SrGdZn2Ga2 (P-1) / ML-DFT-PBEsol / resistivity at 300 K 54 μΩ cm
hexagonal Ir5AlSn3 (P63/mcm, hexagonal) / ML-DFT (r2SCAN) / resistivity at 300 K 38.4 μΩ cm
hexagonal TaNiGe (P-62m, hexagonal) / ML-PBEsol + SOC / resistivity at 300 K 108 μΩ cm
tetragonal Co2FeSb (P4/mmm, tetragonal) / ML-DFT-PBEsol / resistivity at 300 K 17.7 μΩ cm
Pr2DyMg7Fe2Si4 (P-3m1) / ML-DFT (r2SCAN) / resistivity at 300 K 63 μΩ cm
MoAl5 (P6322) / ML-DFT (r2SCAN) / resistivity at 300 K 11.1 μΩ cm
hexagonal GeSc3N2 (P63/mmc, hexagonal) / ML-DFT (r2SCAN) / resistivity at 300 K 30.2 μΩ cm
monoclinic Zr4Ga2S (C2/m, monoclinic) / ML-DFT (r2SCAN) / resistivity at 300 K 53 μΩ cm
Hf2Sb (I4/mmm) / ML-PBEsol + SOC / resistivity at 300 K 39.4 μΩ cm
Np2AsCs (R-3m) / ML-DFT-PBEsol / resistivity at 300 K 72 μΩ cm
orthorhombic SrRu2B2 (Fddd, orthorhombic) / ML-DFT (r2SCAN) / resistivity at 300 K 56 μΩ cm
orthorhombic Rh2TiPd2 (Immm, orthorhombic) / ML-DFT (r2SCAN) / resistivity at 300 K 20.9 μΩ cm
orthorhombic Ni5Sb3As2Se5 (Pmn21, orthorhombic) / ML-DFT (r2SCAN) / resistivity at 300 K 39.9 μΩ cm
Ho2Er3Te6 (P1) / ML-DFT (r2SCAN) / resistivity at 300 K 45.7 μΩ cm
tetragonal SrMg2ZnSn (I4mm, tetragonal) / ML-PBEsol + SOC / resistivity at 300 K 22.1 μΩ cm
hexagonal PtO (P63/mmc, hexagonal) / ML-PBEsol + SOC / resistivity at 300 K 11.5 μΩ cm